# ML estimates for materials that may not exist (not first-principles results)

formula  symmetry  case  theory  vacuum work function [eV]
Cr2AlSi  Fm-3m  (331) surface  ML-r²SCAN  4.4
titanium ditelluride  P-3m1  (0001) face  ML-optB86b-vdW  5.0